Surrogate-model predictions

At the surrogate r²SCAN+rVV10 level, a film of hexagonal Co(10-11) on Si(111) (remark: this method failed a lab check: work of separation) shows a work of separation of 3.56 J/m².